Predictions of a model fitted to DFT for possibly hypothetical materials.

compound; space group; functional; refractive index at 589 nm (across c)
Ac4NS3Cl3; P63mc; ML-r2SCAN shifted to the HSE06 gap; 2.26
SnSe (tin selenide); I4/m; ML-r2SCAN+rVV10 shifted to the HSE06 gap; 3.95
BaMnNpO6; P312; ML-r2SCAN shifted to the HSE06 gap; 2.29
BaCa2N2; P-3m1; ML-r2SCAN+rVV10 shifted to the HSE06 gap; 2.69